Q: What does ML-r²SCAN+rVV10 with HSE06 band edges give for TiO2(100) (P42/mnm) deposited on ThOS(001) (P4/nmm)?
A: The valence offset (film less substrate) is -1.52 eV.

Task: estimate the ML-HSE06 result for TeSe3O12 (C2/m).
Answer: electronic permittivity 3.45

Q: What does ML-r²SCAN with HSE06 band edges give for barium replacing potassium in KTP-type KSnO(AsO4) (remark: further charges may be stable)?
A: The transition level above valence band (+1/0) is 4.00 eV.

Task: estimate the ML-RPBE result for NbNiIr2(111) (P4/mmm).
Answer: adsorption energy of CO by RPBE -1.83 eV

Task: estimate the ML-r²SCAN result for Pd2Se (C2/c).
Answer: plasma frequency 3.54 eV

Q: What does ML-r²SCAN give for Ta4Al5Ga6Pt3Rh3 (I-4m2)?
A: The energy of formation is -0.72 eV/atom.

Q: What does ML-r²SCAN give for CsNi4(BO3)3 (P2/c)?
A: The mean electron mass is 14.1 m_e.

Task: estimate the ML-r²SCAN result for Co3Ir5 (C2/c).
Answer: predicted band gap 0.00 eV